# Predictions of a model fitted to DFT for known or invented materials (not calculations)

## NbON (niobium(V) oxynitride) (space group I41md)
ML-r²SCAN results
energy of zero-point lattice vibrations: 73.5 meV atom⁻¹

## In6Sn12Bi6Ir2Pd (space group P-62m)
ML-r2SCAN+rVV10 results
imaginary part of the interband dielectric function at 1 eV: 62

## ZrNiAs2 (space group I-42d)
ML-r²SCAN results
remark: probably metallic, and in good metals electrons carry most of the heat
theoretical minimum κL: 0.819 W/mK

## Sr3Y2Mg34Zn2 (space group C2/m)
ML-r²SCAN results
imaginary part of the interband dielectric function at 3 eV: 5.89

## Zn2OTe (space group I-42d), for T = 300 K
ML-r²SCAN results
isochoric heat capacity per unit volume: 1.99 MJ/(m³ K)

## ZnCaCu(TaO4)2 (space group P-1)
ML-HSE06 results
estimated minimum direct energy gap: 4.07 eV

## cubic RbBr(100) on tetragonal Nb5Si3(100)
ML-r2SCAN+rVV10 results
minimum distance across the interface d_min: 2.84 Å

## Cu2CrO5 (space group Cmce)
ML-r2SCAN+U results
modulus of elasticity in tension: 89 GPa